Estimates, from a fitted model

For each compound: ML-estimated E_g [eV]; ML-estimated melting point [kelvins]; ML-estimated thermal conductivity [W/mK]; ML-estimated Young's modulus [GPa]
Ti4Cu3HgO12 (space group Im-3, #204), 1.7 1600 3.03 240
Li2ZnSiS4, 4.0 1300 3.76 57
Ag2Cd0.2Zn0.8Mg3Ga2S8, 3.1 1300 1.26 59
KSbAs2S6 (space group P21, #4), 2.1 710 0.85 25
RbNdSiS4, 3.6 1300 1.00 37
B0.8Ga0.2, 1.6 1500 39.2 280
LiH6N0.92Br0.08O6 (space group Cmcm, #63), 4.2 430 1.21 26
SiAg4Se4, 1.8 910 0.237 28
MgH2PtO3, 2.9 1100 3.66 130
GdBiSbClO4 (space group P4/mmm, #123), 2.2 1300 1.75 90
CuEuS2, 1.7 1500 1.76 78
K4CoBr6, 3.4 750 0.81 18
SrHgGeS4, 3.0 1200 0.76 50
K3SrLa2Sb3Se10, 1.6 1100 0.57 38
CsZr0.32W1.68O6, 3.5 1300 1.45 90
K2Ba7P4PtO20, 2.9 1700 1.54 80
Cs2SiI6, 2.1 720 0.438 13
TbCr0.99Co0.01O3, 3.2 2700 4.10 250
Rb1.54Cu1.53Ti6.47O16, 2.1 1700 2.18 140
MnSe0.6S0.4 (space group Fm-3m, #225), 2.3 1600 2.23 77
MnFe2CuO4, 1.5 1600 5.3 130
ordered Cs0.5Rb0.5Cl, 8.1 890 0.92 22
Be2Cr6Hg3Se2S12, 1.2 1400 1.38 90
Be6BiB3S12, 2.4 1300 3.09 76
InSbSe4 (space group I-4), 1.4 860 1.09 29
Ga3Ag3GeSe8, 1.9 1000 0.54 48
K2CdTe2, 2.6 990 0.85 21
InClS2, 2.4 820 1.77 34
ZnAgPSe0.32S3.68, 2.7 1000 0.86 54
Rb2CuWO4, 2.7 1100 1.24 37
AlSiAgSe4, 2.9 1100 0.71 52
In2GeCu2Te6, 0.79 950 1.51 46